Estimated by a model fitted to DFT

Formula, Theory, Remark, W_sep [J/m2]
platinum(111)/zinc selenide (111)A stack, ML-estimated r2SCAN+rVV10, this method failed a lab check: work of separation, 1.42
CuAu3(111)/tantalum pentoxide (100) stack, ML-estimated r2SCAN+rVV10, this method failed a lab check: work of separation, 0.85
LaPb3(100)/terbium nitride (100) stack, ML-estimated r2SCAN+rVV10, this method failed a lab check: work of separation, 1.42
Pt3Sn(111)/B-ended aluminium diboride-structured yttrium diboride (0001) interface, ML-estimated r2SCAN+rVV10, "this method has passed no lab check, and failed one on pairs that react", 4.01
Mo2GaC(0001)/magnesium(0001) stack, ML-estimated r2SCAN+rVV10, -, 3.53
niobium ditelluride (20-1)/gallium(II) sulfide (0001) stack, ML-estimated r2SCAN+rVV10, this method failed a lab check: work of separation, 0.28
Mn2Au(110)/cubic germanium telluride (111) stack, ML-estimated r2SCAN+rVV10, this method failed a lab check: work of separation, 1.25
CoPt(100)/platinum manganese (101) stack, ML-estimated r2SCAN+rVV10, -, 3.95
barium(110)/Ta-ended tantalum nitride (0001) (ε-TaN type) interface, ML-estimated r2SCAN+rVV10, "this method has passed no lab check, and failed one on pairs that react", 2.62
iron(111)/Ti2Se(100) stack, ML-estimated r2SCAN+rVV10, -, 3.82
Pm-3m LaZn(100) on Fm-3m ZrO2(110), ML-estimated r2SCAN+rVV10, this method failed a lab check: work of separation, 1.73
Hf5Ge3(10-10)/neodymium oxybromide (001) stack, ML-estimated r2SCAN+rVV10, this method failed a lab check: work of separation, 0.71
bismuth dioxide (100)/cadmium cyanamide (11-20) stack, ML-estimated r2SCAN+rVV10, -, 0.54
pentatitanium trisilicide (0001)/zirconium monotelluride (10-10) stack, ML-estimated r2SCAN+rVV10, -, 1.62
YNi2(111)/molybdenum disilicide (101) stack, ML-estimated r2SCAN+rVV10, -, 3.73
magnesium(10-10)/TiGa3(001) stack, ML-estimated r2SCAN+rVV10, -, 2.03
CaCd2As2(10-11)/LaAsTe(001) stack, ML-estimated r2SCAN+rVV10, -, 0.91
Cu3Au(111)/anti-CdI2-structured diniobium carbide (01−11) interface, ML-estimated r2SCAN+rVV10, "this method has passed no lab check, and failed one on pairs that react", 3.05
niobium arsenide (001)/molybdenum diselenide (0001) stack, ML-estimated r2SCAN+rVV10, this method failed a lab check: work of separation, 1.83
cobalt distannide (101)/RbDyS2(10-11) stack, ML-estimated r2SCAN+rVV10, this method failed a lab check: work of separation, 0.53
FeNi(100)/cubic gallium nitride (110) stack, ML-estimated r2SCAN+rVV10, this method failed a lab check: work of separation, 2.32
ThNi2(10-11)/Mo3Ge(110) stack, ML-estimated r2SCAN+rVV10, -, 3.89
C2/m TaSb2(001) on P63/mmc Zr(10-11), ML-estimated r2SCAN+rVV10, -, 3.31
ThNi2(10-11)/Pt3Ge(112) stack, ML-estimated r2SCAN+rVV10, -, 3.72